Machine-learning estimates, not calculations

When Cl replacing an O atom paired with Mo in place of one In atom in bixbyite In2O3 (Ia-3) is calculated with ML-estimated HSE06, the pair binding energy (Cl_O(+1) + Mo_In(+2) → Cl_O–Mo_In(+3)) is -0.97 eV.
When one P atom in place of a host O atom immediately neighbouring C at an interstitial site in rutile GeO2 (P42/mnm) is calculated with ML-HSE06, the complex binding energy for total charge 0 is 1.3 eV.
We ran ML-estimated HSE06 on the C_S substitutional defect and the Fe_i defect on neighbouring sites in 2H-MoS2 (P63/mmc) and found that its energy released by the reaction C_S(-1) + Fe_i(+1) → C_S–Fe_i(0) is 1.92 eV.
When Mo atom at an interstitial site with charge +6 in Al2O3 (θ-phase) is calculated with ML-r2SCAN, the activation energy for migration is 2.46 eV.
When Si on the Zr sublattice and C on the Zr sublattice side by side in HfZrO4 (Pc) (an ordered alloy) is calculated with ML-predicted HSE06, the binding energy of the pair in charge state +1 is 1.2 eV.
We ran surrogate HSE06 on an extra, interstitial O atom beside Be on the Zn site in zinc-blende ZnS (remark: shallow levels aren't counted) and found that its depth of the 0/-2 level below the CBM is 1.28 eV.
When tin at a silicon site paired with a V_Si vacancy in α-quartz SiO2 is calculated with ML-predicted HSE06 (remark: shallow levels aren't counted), the +1/0 ionization level above the VBM is 1.02 eV.
We ran ML-HSE06 on P occupying one N site adjacent to a vacancy left by a missing N atom in wurtzite AlN (P63mc) and found that its binding energy (positive if they attract) (Fermi level at the valence band's top) is -0.97 eV.
When an extra Mn atom between lattice sites directly beside the Ge_Si substitutional defect in diamond cubic Si (Fd-3m) is calculated with ML-predicted HSE06, the fixed-charge binding energy for Ge_Si(0) + Mn_i(+2) → Ge_Si–Mn_i(+2) is -0.01 eV.
We ran surrogate r2SCAN on N in interstitial configuration in the +1 charge state in ZrO2 (tetragonal) and found that its migration energy is 1.27 eV.
When Hf replacing a B atom paired with a Mg_B substitution in c-BN is calculated with ML-HSE06 (remark: shallow levels aren't counted), the +1/0 charge-state transition energy above the VBM is 0.45 eV.
We ran estimated HSE06 on Al on Ga's site next to Na on Ga's site in monoclinic Ga2O3 (remark: shallow levels aren't counted) and found that its transition level for -1/-2 relative to the VBM is 1.42 eV.
We ran surrogate HSE06 on the 1NN complex of C substituting for S with an interstitial Co atom in 2H-WS2 and found that its pair binding energy at total charge 0 is 1.06 eV.
When indium migration by the interstitial mechanism in SiC (P63mc) (4H, charge +3) is calculated with estimated HSE06, the activation energy for migration is 2.32 eV.
When phosphorus at a nitrogen site beside silver in place of one silicon atom in β-Si3N4 is calculated with estimated HSE06, the binding energy (positive if they attract) (between neutral defects) is 3.34 eV.
We ran ML-HSE06 on the Li_Y-V_O complex in cubic Y2O3 (Ia-3) (remark: shallow levels aren't counted) and found that its position of the +2/+1 level above the VBM is 0.81 eV.
When the Sr_Hf-V_O pair in HfSiO4 (I41/amd) is calculated with estimated HSE06, the fixed-charge binding energy for Sr_Hf(-2) + v_O(-1) → Sr_Hf–v_O(-3) is -0.31 eV.
When Ca on Ti's site next to interstitial C in rutile TiO2 is calculated with surrogate HSE06, the binding energy of the 0 complex is 0.54 eV.
When Br on As's site next to Br on As's site in cubic BAs (F-43m) is calculated with estimated HSE06 (remark: shallow levels aren't counted), the transition level for +1/0 relative to the VBM is 1.33 eV.
We ran ML-estimated HSE06 on a complex of substitutional manganese on the gallium sublattice and oxygen in place of one arsenic atom in cubic GaAs (remark: shallow levels aren't counted) and found that its thermodynamic charge transition level (0/-1) from the valence band is 1.25 eV.
When the Nb_W-Ni_i complex in bulk 2H-WSe2 is calculated with ML-HSE06, the binding energy (attraction positive) for Nb_W(-1) + Ni_i(+1) → Nb_W–Ni_i(0) is 0.5 eV.
We ran ML-HSE06 on a nearest-neighbor pair of a phosphorus atom occupying an oxygen site and a beryllium atom occupying a hafnium site in monoclinic HfO2 (remark: shallow levels aren't counted) and found that its transition level above valence band (+5/+3) is 1.36 eV.
We ran estimated HSE06 on the 1NN complex of Mg at a site normally held by Sc with Ge substituting for Sc in cubic Sc2O3 (Ia-3) and found that its pair binding energy (Ge_Sc(-1) + Mg_Sc(-1) → Ge_Sc–Mg_Sc(-2)) is -0.07 eV.
We ran estimated HSE06 on N in place of one O atom paired with a V_N vacancy in orthorhombic Si2N2O and found that its binding energy (positive if they attract) (N_O(0) + v_N(+1) → N_O–v_N(+1)) is 0.4 eV.